formula  symmetry  case  functional  remark  result
Er2O2Se  I4/mmm, tetragonal  -  ML-TASK  4f levels left out  predicted band gap 3.33 eV
F-43m ZnS(110) on I-42d CuInSe2(103), fit 2  -  -  ML-r2SCAN+rVV10  this method failed a lab check  work of separation 0.68 J m-2
Ti10CN7O  P3m1, trigonal  -  ML-r2SCAN  -  bulk elastic modulus 267 GPa
cadmium indium telluride CdIn2Te4  P-42m, tetragonal  -  ML-r2SCAN  -  optical dielectric constant calculated with r2SCAN 8.4
amorphous SiO2/HfO2 gate stack with 50% Sc–50% U oxide dipole layer  -  -  ML-r2SCAN  a learned potential made the glass; this method failed a lab check; the HfO2 is largely crystalline  Vt shift -0.145 V
SiSe  Fm-3m, cubic  -  ML-r2SCAN  -  predicted band gap 0.00 eV
amorphous SiAlPOxNy (Si:Al:P = 58:37:5, O:N = 46:54)  -  -  ML-r2SCAN  a learned potential made the glass  static k value 7.9
Li4Mg2SnCS8  R-3, rhombohedral  -  ML-r2SCANh  -  ΔEf -1.06 eV/atom
potassium zinc nitride KZnN  P4/nmm, tetragonal  -  ML-r2SCAN  -  bulk elastic modulus 46.0 GPa
SrCd5Si6P12  Pc, monoclinic  -  ML-HSEsol  -  ΔEf -0.33 eV/atom
Ni2P on ZnSe(001)  -  -  ML-r2SCAN  -  areal energy density of the interface 1.12 J m-2
SbPO4  P21/m, monoclinic  O-site N (N_O)  ML-HSE06  further charges may be stable  acceptor level (0/1−) above Ev 1.40 eV
silver magnesium gallium sulfide AgMg2GaS4  I-42m, tetragonal  Ag vacancy (V_Ag), growth conditions giving the lowest defect formation energy  ML-r2SCAN with HSE06 band edges  further charges may be stable  defect formation energy at mid-gap 0.35 eV
mercury nickel selenide HgNi4Se5  R3m, rhombohedral  migration of the Ni vacancy, ion charge: 2, path: the easiest  ML-r2SCAN on a learned potential's paths  -  Em 0.89 eV
ZnS0.625Te0.375/In0.0625Al0.9375As0.0625P0.9375 on GaAs(001)  -  -  ML-HSE06 + SOC  this method failed a lab check  band offset CBM(second layer) − CBM(first layer) -0.37 eV
Lu5Fe2Sb  I4/mcm  (111) surface  ML-RPBE  -  RPBE-calculated nitrogen adsorption energy ΔE_N* -2.36 eV